# Machine-learning estimates for materials that may not exist (not calculations)

At the ML-HSE06 level, CuNi2Se4 [No. 65] shows a predicted band gap of 0.00 eV.

According to ML-GW (G0W0@r2SCAN), KNa2CuSb3Se [No. 31] has a predicted band gap of 0.71 eV.

At the ML model of an optimally tuned hybrid with spin-orbit coupling level, LiB5TeS7 [No. 146] shows a predicted band gap of 3.46 eV.

At the ML model of an optimally tuned hybrid with spin-orbit coupling level, Ca(IO3)2 [P21] shows a predicted band gap of 6.29 eV.

According to ML-HSE06, Au6VGe2 [No. 12] has a predicted band gap of 0.00 eV.

According to ML-HSE06, SrSi(BO3)2 [No. 148] has a predicted band gap of 7.60 eV.

At the ML-GW (G0W0@r2SCAN) level, Zn16GeSi7O32 [I-4] shows a predicted band gap of 5.55 eV.

According to ML-HSE06, Ta2MnRhO6 [P63mc] has a predicted band gap of 2.08 eV.

According to ML-HSE06, Tl5BaTiNbSe8 [P21212] has a predicted band gap of 2.30 eV.

At the ML-HSE06 level, Ni3W7O20 [No. 12] shows a predicted band gap of 0.61 eV.

According to ML-HSE06, SbPtF7 [No. 14] has a predicted band gap of 3.32 eV.

According to ML-HSE06, CaMgPtO4 [No. 62] has a predicted band gap of 3.25 eV.

At the ML-HSE06 level, Hf3Co4Bi2Sb2 [I-42m] shows a predicted band gap of 1.21 eV.

According to ML-DD-r2SCANH with spin-orbit coupling, SrSn3O4 [P-62c] has a predicted band gap of 2.99 eV.

At the ML-HSE06 level, Li2Ba(O2)2 [C2/m] shows a predicted band gap of 4.37 eV.

At the ML-HSE06 level, TiBN2 [No. 4] shows a predicted band gap of 0.60 eV.